| compound | symmetry | functional | E_form [eV atom⁻¹] |
|---|---|---|---|
| orthorhombic K3Ni2TeO6 | Fddd | ML-r2SCAN+U | -1.43 |